{"formula": "Cd2Cr4Nb6C5", "sg": "#71", "xc": "ML-DFT-r2SCAN", "rigidity modulus [GPa]": 100}